Values estimated by a neural network for materials that may not exist (not simulated directly):

tetragonal Mg4CdNi3Te4Se4 (#76), (110)-oriented surface, from the bulk band edges by ML-DFT-HSE06 → ionization potential (IP) 5.66 eV
triclinic Sn2H6OF2 (#2) by ML-r2SCAN+rVV10 → predicted electronic band gap 3.38 eV
glassy Ba81Sb3Se16 by ML-r2SCAN with HSE06's shift (remark: a learned potential made the glass; this method failed a lab check) → predicted optical band gap (Tauc) 2.01 eV
cubic lead selenide (#225), substitutional Bi impurity at the Pb site (BiPb) by ML-DFT-HSE06 (remark: further charges may be stable) → (+/0) level relative to the valence band maximum 0.73 eV